These calculated values have been blurred a little, so none is exact.

Based on approximate HSE06 hybrid DFT, the metastable transition level above valence band (+2/+1) for a tin–carbon defect pair (SnIn–CO) in bixbyite indium oxide is estimated at about 2.49 eV.
Using approximate HSE06 hybrid DFT, we find that the binding energy (positive if they attract) (between neutral defects) for a boron–arsenic defect pair (BC–AsSi) in 4H-silicon carbide is 4.01 eV.
The predicted transition level above valence band (+1/0) for a phosphorus–boron defect pair (PSi–BC) in 3C-silicon carbide (F4̄3m, #216), using approximate r2SCAN meta-GGA, is about 0.01 eV.
Our approximate r2SCAN meta-GGA estimate of the top of the highest hop in which the guest moves for vacancy-assisted diffusion of substitutional rhenium on aluminum sites in Al (aluminum) (remark: The lowest form has the vacancy as far from the guest as the definition allows, so they may repel, and be kept together only by the definition) is 2.87 eV.
In the case of Amm2 BaTiO3(100) on Fd-3m ZnGa2O4(100), the valence offset (film less substrate) from approximate r²SCAN+rVV10 with HSE06 band edges is 1.63 eV.
Method: approximate r²SCAN (Ansatz, on a learned potential's structure, mesh ang: 32); property: segregation energy per defect; structure: a Σ17(530) Mo grain boundary doped interstitially with O at position 2; value: about -2.59 eV.
[approximate r2SCAN meta-GGA] The lowest energy found relative to the nearest pair (charge -2, 5.45 Å apart) for a gallium–aluminum defect pair (GaSi–AlSi) in Si (silicon) is -0.44 eV.
The approximate r²SCAN+rVV10 with HSE06 band edges prediction for the conduction offset (film less substrate) of I4̄2m Cu₂CdSnTe₄ (101) on P4₂/mnm SnO₂ (110) is 0.60 eV.
For a bismuth–boron defect pair (BiSi–BSi) in Si (silicon), the binding energy (positive if they attract) (between neutral defects) expected from approximate HSE06 hybrid DFT is about 1.69 eV.
Estimated hole barrier from the first layer into the second for the interface of InP with In₀.₇₅Ga₀.₂₅As₀.₈₇₅P₀.₁₂₅ on InP(001) (approximate HSE06+SOC): about -0.50 eV.
In this work, the segregation energy from the bulk for a-Ti₀.₅₀Si₀.₅₀/Si interface model 1 with S_Si in plane 5 (site 4, 4 Si in the first shell) at the approximate r²SCAN (Ansatz, unrelaxed) level is -0.05 eV.
